Estimates, from a fitted model

Columns: ML-estimated Poissons ratio; ML-estimated mean atomic volume [Å³]; ML-estimated compression modulus [GPa]
KTbSi = 0.24 30.1 34
Y3P2 = 0.28 24.3 80
RbNi₃I₇ = 0.28 33.1 14
AuSb₄ = 0.31 27.8 56